Within ML-r²SCAN, the Tc$_{3}$Ru–amorphous SiO$_{2}$ interface (remark: a learned potential made the glass; this method failed a lab check) is found to have an effective metal work function of 4.20 eV.

Within ML-r²SCAN+rVV10, C10Cs10O12Zn2 [P-42m] is found to have an E$_{form}$ of -1.25 eV/atom.